Output of a DFT surrogate (not first-principles results)

ML-DFT-r2SCAN predicts that La7Y7TmIr8Rh (C2/m) has a lowest plasma frequency of 2.35 eV. ML-DFT-r2SCAN gives GaPt₂Ca₈ (C2/m) a lowest plasma frequency of 2.07 eV. ML-DFT-r2SCAN gives Sn₃Ge₇ (C2/m) a lowest plasma frequency of 0.71 eV. ML-DFT-r2SCAN gives FeRu2Ag (I-4m2) a lowest plasma frequency of 3.04 eV. ML-DFT-r2SCAN gives YCr₄GeN₂ (P6̄m2) a lowest plasma frequency of 1.00 eV. ML-DFT-r2SCAN predicts that Al₃Hf₂Ti₄C₃ (C2/c) has a lowest plasma frequency of 1.97 eV. ML-DFT-r2SCAN gives Pd₉Cu₂InY₂La (P4/mmm) a lowest plasma frequency of 3.13 eV. ML-DFT-r2SCAN predicts that SrS2Sn2 (Fmm2) has a lowest plasma frequency of 0.59 eV. ML-r²SCAN+rVV10 predicts that CuSr (P6₃/mmc) has a lowest plasma frequency of 3.53 eV. ML-DFT-r2SCAN gives In₂Rh₂La₃ (Pbcm) a lowest plasma frequency of 1.54 eV. ML-r²SCAN+U+rVV10 gives AgNi2Cl6 (P-31m) a lowest plasma frequency of 1.17 eV. ML-r²SCAN+rVV10 gives Pd₂Rh₂Ca₃Sb₄ (P3̄m1) a lowest plasma frequency of 1.16 eV.